Estimates for ideal, clean interfaces

Task: estimate the surrogate r2SCAN+rVV10 result for a CuPd(110)/NaTaO3(010) (orthorhombic perovskite type) stack (remark: this method failed a lab check: a work of adhesion's change between two substrates).
Answer: work of separation 0.73 J/m²

Q: What does surrogate r2SCAN+rVV10 give for hexagonal BeO(11-20) grown on orthorhombic BaCu2Se2(101)?
A: The work of separation is 0.45 J/m².

Q: What does surrogate r2SCAN+rVV10 give for hexagonal C(0001) grown on tetragonal Ni3P(110)?
A: The work of separation is 0.41 J/m².

Task: estimate the surrogate r2SCAN+rVV10 result for rhombohedral PdCoO2(0001) grown on cubic KCl(110) (remark: this method failed a lab check: work of separation).
Answer: work of separation 0.89 J/m²